# Predictions of a model fitted to DFT for real and hypothetical materials

According to ML-r²SCAN+rVV10, amorphous Si–Y–O–N (30.4 at.% Si, 9.6 at.% Y, 30 at.% O and 30 at.% N) (remark: a learned potential made the glass) has a density of 3.47 g/cm³.
According to ML-r²SCAN with HSE06 band edges, BaSi6 on β-Ga2O3(001) (remark: this method failed a lab check) has an electron barrier of -0.21 eV.
According to ML-PBEsol + spin-orbit coupling, Sr3Mg4Al4 (space group #217) has a phonon-limited resistivity at 300 K of 46.3 μΩ cm.
At the ML-r2SCAN level, amorphous Zr40Ti30Cu19N11 (remark: a learned potential made the glass) shows a density of 6.22 g/cm³.
According to ML-r²SCAN, quasi-harmonic to first order, SrLu2O4 (strontium lutetium oxide) (space group #62) has a mean linear thermal expansion at 300 K by r2SCAN of 9.5 10⁻⁶/K.
According to ML-r2SCAN, Sr3MgIr3 (space group #12) has a shear modulus of 27.6 GPa.
According to ML-r2SCAN, Bi3NbO7 (space group #20) has a hole mass of 1.89 m_e.
According to ML-HSE06 + spin-orbit coupling, an In0.375Ga0.625As/Al0.75Ga0.25As heterostructure, coherently strained to (001)-oriented Ge (remark: this method failed a lab check) has an electron barrier from the first layer into the second of 0.57 eV.